## Ga3CuMg2 (space group #156)
ML-r²SCAN results
predicted band gap: 0.00 eV

## InK5Se4 (space group #14)
ML-HSE results
predicted band gap: 2.72 eV